Values estimated by a neural network for possibly hypothetical materials

Calculations on Fdd2 PtF4(100) on Fm-3m CaS(100) with ML-r²SCAN+rVV10 with HSE06 band edges yield a valence offset (film less substrate) of -1.31 eV.
With ML-r²SCAN+rVV10 with HSE06 band edges, we obtain for Pm-3m SrTiO3(100) on P63/mmc AgAlO2(11-20), fit 2 a valence offset (film less substrate) of -0.61 eV.
With ML-r²SCAN+rVV10 with HSE06 band edges, we obtain for Bi2Te3 (0001) grown on cubic CdS (110) a valence offset (film less substrate) of 0.85 eV.
Calculations on P3121 GeO2(10-11) on Pnnm InS(100) with ML-r²SCAN+rVV10 with HSE06 band edges yield a valence offset (film less substrate) of -2.55 eV.
With ML-r²SCAN+rVV10 with HSE06 band edges, we obtain for Sb2TeSe2 (0001) grown on ZnF2 (100) a valence offset (film less substrate) of 5.02 eV.
With ML-r²SCAN+rVV10 with HSE06 band edges, we obtain for Bi2GeTe4 (0001) grown on Cs2HgO2 (001) a valence offset (film less substrate) of -0.12 eV.
Calculations on P4/nmm AgLaOS(001) on Pa-3 FeS2(100) with ML-r²SCAN+rVV10 with HSE06 band edges yield a valence offset (film less substrate) of 1.09 eV.
With ML-r²SCAN+rVV10 with HSE06 band edges, we obtain for RuB2 (001) (Fddd) grown on NaBr (100) a valence offset (film less substrate) of 3.31 eV.